Learned estimates of DFT results for possibly hypothetical materials (not calculations)

At the ML-r2SCAN level, Pt2CrV (Ima2, No. 46) shows an elastic shear modulus of 105 GPa.